# Output of a DFT surrogate (not calculations)

ML-DFT-r2SCAN run on W in Im-3m, #229, dilute Co dopant finished: heat of solution from its element = 1.19 eV
ML-r2SCAN+rVV10 run on C6H11AtO2 in P21/c, #14 finished: hole mass = 5.0 m_e
ML-DFT-r2SCAN run on Cu5Au2 in C2/m, neutral Au vacancy, Au-rich finished: defect formation energy = 1.19 eV
ML-r2SCAN+rVV10 run on Mo6H16BrO in P21, #4 finished: energy of formation = -0.16 eV per atom
ML-r2SCAN+U run on V5CrP6O24 in P1, #1 finished: hole mass = 20.1 m_e
ML-r2SCAN+rVV10 run on amorphous Sb18Ag42Nb40 (remark: a learned potential made the glass) finished: formation energy = 0.16 eV/atom
ML-r2SCAN, quasi-harmonic to first order run on AuNb4Ta5Zr2Y in Cmc21, #36 finished: mean linear thermal expansion at 300 K by r2SCAN = 7.1 10⁻⁶/K
ML-r2SCAN+U run on NiZnP2O7 in P-1, #2, at 300 K finished: isotopically pure lattice thermal conductivity = 3.7 W/(m K)
ML-DFT-r2SCAN run on Tl6CN2 in P-31m, (0001) surface finished: surface energy = 0.13 J/m²
ML-DFT-HSE06 run on CoCuH20C26N4O8(010) slab in Cc, #9, from the bulk band edges finished: ionization potential = 6.38 eV
ML-DFT-r2SCAN run on RbPuO5C in P21/c, #14 finished: hole mass = 27.6 m_e
ML-r2SCAN+rVV10 run on Sb in R-3m, #166, dilute Hf dopant finished: heat of solution from its element = 0.71 eV